Machine-learning estimates, not calculations

ML-estimated r²SCAN+rVV10 run on I41/amd Sn(100) on P63/mmc Ru(10-10) finished: W_sep = 3.46 J/m^2
ML-estimated r²SCAN+rVV10 run on film of cubic Cu3Au (100) on hexagonal Ta2AlC (0001) finished: W_sep = 4.85 J/m^2